# Predictions of a model fitted to DFT

[ML-HSE06 with spin–orbit coupling] GaAs0.3125Sb0.6875/AlAs0.9375Sb0.0625 on In0.25Al0.75As(001) (remark: this method failed a lab check): hole barrier from GaAs0.3125Sb0.6875 into AlAs0.9375Sb0.0625 = 1.16 eV
[ML-HSE06 with spin–orbit coupling] In0.625Ga0.375As0.875P0.125/GaP heterostructure (substrate: GaAs(001)) (remark: this method failed a lab check): hole barrier from In0.625Ga0.375As0.875P0.125 into GaP = 0.45 eV
[ML-HSE06 with spin–orbit coupling] In0.1875Ga0.8125As0.6875P0.3125/GaP0.125As0.875 heterostructure (substrate: GaAs0.9375P0.0625(001)) (remark: this method failed a lab check): hole barrier from In0.1875Ga0.8125As0.6875P0.3125 into GaAs0.875P0.125 = -0.04 eV
[ML-HSE06 with spin–orbit coupling] In0.0625Al0.3125Ga0.625Sb/GaP heterostructure (substrate: Al0.75Ga0.25Sb(001)) (remark: this method failed a lab check): hole barrier from In0.0625Al0.3125Ga0.625Sb into GaP = 0.23 eV
[ML-HSE06 with spin–orbit coupling] ZnSe/In0.3125Al0.6875P0.875Sb0.125 heterostructure (substrate: GaAs(001)) (remark: this method failed a lab check): hole barrier from ZnSe into In0.3125Al0.6875P0.875Sb0.125 = -0.56 eV
[ML-HSE06 with spin–orbit coupling] Ga0.4375In0.5625As/Al0.4375In0.5625As heterostructure (substrate: GaAs0.5625P0.4375(001)) (remark: this method failed a lab check): hole barrier from In0.5625Ga0.4375As into In0.5625Al0.4375As = 0.25 eV
[ML-HSE06 with spin–orbit coupling] In0.0625Al0.8125Ga0.125As0.9375Sb0.0625/In0.1875Al0.375Ga0.4375As0.75Sb0.25 heterostructure (substrate: GaAs(001)) (remark: this method failed a lab check): hole barrier from In0.0625Al0.8125Ga0.125As0.9375Sb0.0625 into In0.1875Al0.375Ga0.4375As0.75Sb0.25 = -0.57 eV
[ML-HSE06 with spin–orbit coupling] Ge0.03125Si0.96875/Ge0.875Si0.125 heterostructure (substrate: InAs(001)) (remark: this method failed a lab check): hole barrier from Si0.96875Ge0.03125 into Si0.125Ge0.875 = -0.37 eV